Surrogate-model predictions

CsCl-type HoRh(110) deposited on B1 LiH(100) by surrogate r2SCAN+rVV10 (remark: this method failed a lab check: work of separation) -> work of separation 1.1 J m-2
P63/mcm Hf5Ge3(10-10) on Fd-3m LaRh2(110) by surrogate r2SCAN+rVV10 -> work of separation 4.87 J m-2
hexagonal MgB2(10-11) deposited on hexagonal Mo2GaC(0001) by surrogate r2SCAN+rVV10 -> work of separation 4.28 J m-2
Ca(111) on PtSi(011) (MnP structure) by surrogate r2SCAN+rVV10 (remark: this method has passed no lab check, and failed one on pairs that react) -> work of separation 2.64 J m-2
cubic MgAg(111) deposited on cubic LuMg(111) by surrogate r2SCAN+rVV10 -> work of separation 2.52 J m-2
trigonal Sb2Te(0001) deposited on CsCl-type TiTc(110) by surrogate r2SCAN+rVV10 -> work of separation 2.38 J m-2
α-Li3N(10-10) deposited on cubic CuCl(110) by surrogate r2SCAN+rVV10 -> work of separation 0.45 J m-2
cubic ZnSe(110) deposited on tetragonal CuGaSe2(101) by surrogate r2SCAN+rVV10 -> work of separation 0.37 J m-2
Ta(110) on NiSi(210) (MnP structure) by surrogate r2SCAN+rVV10 (remark: this method has passed no lab check, and failed one on pairs that react) -> work of separation 4.24 J m-2
hexagonal Sc5Ge3(10-10) deposited on tetragonal BaTe3(100) by surrogate r2SCAN+rVV10 (remark: this method failed a lab check: work of separation) -> work of separation 2.3 J m-2
orthorhombic BeSiN2(100) deposited on tetragonal RbAlF4(111) by surrogate r2SCAN+rVV10 -> work of separation 1.1 J m-2
Chevrel-phase Mo3Te4(10-11) deposited on tetragonal MoB(001) by surrogate r2SCAN+rVV10 -> work of separation 1.36 J m-2
cubic Ti2C(110) deposited on cubic Mo3Ga(110) by surrogate r2SCAN+rVV10 -> work of separation 4.26 J m-2
cubic YSe(100) deposited on face-centered cubic Au(100) by surrogate r2SCAN+rVV10 -> work of separation 2.3 J m-2
tetragonal TiGa3(112) deposited on rhombohedral ZnTiO3(10-14) by surrogate r2SCAN+rVV10 (remark: this method failed a lab check: work of separation) -> work of separation 1.19 J m-2
Zr(0001)/Ni2Si(210) (Co2Si type) interface by surrogate r2SCAN+rVV10 (remark: this method has passed no lab check, and failed one on pairs that react) -> work of separation 4.24 J m-2
cubic Ir(100) deposited on ilmenite-type CaSnO3(10-14) by surrogate r2SCAN+rVV10 (remark: this method failed a lab check: work of separation) -> work of separation 2.04 J m-2
cubic Ba3SnO(110) deposited on cubic ZrRu(110) by surrogate r2SCAN+rVV10 -> work of separation 1.93 J m-2
tetragonal TaAs(101) deposited on body-centered cubic Ta(100) by surrogate r2SCAN+rVV10 -> work of separation 4.41 J m-2
TaN(11-20) (P-6m2) deposited on rhombohedral Ni3C(01-12) by surrogate r2SCAN+rVV10 -> work of separation 4 J m-2
orthorhombic CsCuO(100) deposited on tetragonal Zr3GeO8(001) by surrogate r2SCAN+rVV10 -> work of separation 0.95 J m-2
trigonal Sb2Te(0001) deposited on cubic ZrB12(111) by surrogate r2SCAN+rVV10 -> work of separation 1.21 J m-2
orthorhombic IrSi(010) deposited on hexagonal Ru(10-10) by surrogate r2SCAN+rVV10 -> work of separation 4.53 J m-2
tetragonal Hf2Si(001) deposited on cubic YNiBi(100) by surrogate r2SCAN+rVV10 (remark: this method failed a lab check: work of separation) -> work of separation 2.87 J m-2